Machine-learning estimates, not calculations

| Crystal | Theory | Remark | Ideal work of separation [J m-2] |
|---|---|---|---|
| Pm-3m CoAl(110) on I4/m Ti5Se4(100) | ML-r2SCAN+rVV10 | - | 1.45 |
| P4/nmm BaHfN2(001) on Pnma SrHfO3(010) | ML-r2SCAN+rVV10 | - | 2.81 |
| film of hexagonal TaB2(10-12) on cubic HfN(100) | ML-r2SCAN+rVV10 | - | 4.01 |
| C2/c Cu6Sn5(001) on Fm-3m LaMg3(110) | ML-r2SCAN+rVV10 | - | 2.12 |
| film of orthorhombic Pd3B(001) on cubic GaSb(110) | ML-r2SCAN+rVV10 | this method failed a lab check: work of separation | 1.89 |
| film of tetragonal MoSi2(001) on α-Tl(0001) | ML-r2SCAN+rVV10 | - | 1.36 |
| film of orthorhombic Ir2Si(001) on inverse perovskite Ti3InN(111) | ML-r2SCAN+rVV10 | - | 4.59 |
| film of hexagonal Mo2GaC(10-12) on hexagonal Nb2AlC(10-10) | ML-r2SCAN+rVV10 | - | 4.01 |
| Pb(001) on ZrN(001) (rock salt structure) | ML-r2SCAN+rVV10 | this method has passed no lab check, and failed one on pairs that react | 1.18 |
| film of delafossite PtCoO2(0001) on tetragonal Mo5Si3(101) | ML-r2SCAN+rVV10 | - | 6.14 |
| film of cubic TmMg(100) on hexagonal Ta2GaC(0001) | ML-r2SCAN+rVV10 | - | 3.39 |
| film of cubic RhSi(100) on cubic RuGe(100) | ML-r2SCAN+rVV10 | this method failed a lab check: work of separation | 4.04 |
| film of TaN(10-10) [P-6m2] on 4H-CdBr2(0001) [4H polytype] | ML-r2SCAN+rVV10 | this method failed a lab check: work of separation | 0.22 |
| Fd-3m PrPt2(100) on I4/mmm Pt2Si(100) | ML-r2SCAN+rVV10 | - | 3.13 |
| NiAl(110) on In2O3(0001) (corundum structure) | ML-r2SCAN+rVV10 | this method failed a lab check: a work of adhesion's change between two substrates | 2.1 |
| Os(0001) on MoSi-ended Mo3Si(001) (A15 structure) | ML-r2SCAN+rVV10 | this method has passed no lab check, and failed one on pairs that react | 4.93 |
| film of hexagonal Nb3Te4(10-10) on tetragonal Nb5Te4(100) | ML-r2SCAN+rVV10 | - | 1.17 |
| P63/mmc AuSn(10-10) on C2/c BiO2(100) | ML-r2SCAN+rVV10 | this method failed a lab check: work of separation | 1.77 |
| film of hexagonal SrPd5(10-10) on tetragonal Ba4As2O(110) | ML-r2SCAN+rVV10 | this method failed a lab check: work of separation | 1.77 |
| film of scheelite HfGeO4(001) on monoclinic MgWO4(010) | ML-r2SCAN+rVV10 | - | 1.57 |
| film of cubic Cu3Au(111) on rhombohedral Ti5Al2C3(0001) | ML-r2SCAN+rVV10 | - | 4.03 |
| film of hexagonal NiSb(10-11) on tetragonal MgSiAs2(101) | ML-r2SCAN+rVV10 | this method failed a lab check: work of separation | 1.6 |
| film of tetragonal Ca3BN3(110) on monoclinic Ta2O5(100) | ML-r2SCAN+rVV10 | - | 1.49 |
| film of cubic LaZn(110) on tetragonal Ti5Te4(100) | ML-r2SCAN+rVV10 | - | 1.03 |